Compound & Space group & System & Theory & Result \\
\hline
Al6CuFe5 & Cmmm, orthorhombic & (041)-oriented surface & ML-RPBE & Ead of S using RPBE -1.7 eV \\
Ge2IrTb & Immm, orthorhombic & (001)-oriented surface & ML-DFT-r2SCAN & E_ads(H) from r2SCAN -0.4 eV \\
Ba4MoO6 & R-3c, rhombohedral & (11-20)-oriented surface & an ML model of the study of adsorption in HSE06 (starting from r²SCAN's structures) & H adsorption energy (HSE06) -0.5 eV \\
Ga2Si2Y & P-3m1, trigonal & (01-11)-oriented surface & an ML model of the study of adsorption in HSE06+D4 (starting from r²SCAN+rVV10's structures) & CO adsorption energy (HSE06+D4) -0.6 eV \\
AgPtSr & Cmcm, orthorhombic & (130)-oriented surface & an ML model of the study of adsorption in HSE06+D4 (starting from r²SCAN's structures) & CH3 adsorption energy (HSE06+D4) 0.6 eV \\
CdI2-type PdTe2 & - & (0001)-oriented surface & ML-RPBE & adsorption energy of OOH calculated with the RPBE functional 4.3 eV \\
La4PdRu & C2/c, monoclinic & (112)-oriented surface & ML-RPBE & Ead of C using RPBE 1.9 eV \\
Cu2AuGaTe4 & I-42m & (102) surface & an ML model of the study of adsorption in HSE06+D4 (starting from r²SCAN's structures) & CO adsorption energy (HSE06+D4) -0.6 eV \\
BiSe5Sn4 & I4, tetragonal & (130)-oriented surface & ML-RPBE & Ead of O using RPBE 0.9 eV \\
Ca6Pd5 & Immm, orthorhombic & (001)-oriented surface & an ML model of the study of adsorption in HSE06+D4 (starting from r²SCAN's structures) & O adsorption energy (HSE06+D4) -1.6 eV \\
Ga7Ge16W & P3_121, trigonal & (0001)-oriented surface & ML-RPBE & Ead of O using RPBE 0.1 eV \\
TeMo2SeS2 & Cmm2 & (110) surface & an ML model of the study of adsorption in HSE06+D4 (starting from r²SCAN's structures) & H adsorption energy (HSE06+D4) -0.6 eV \\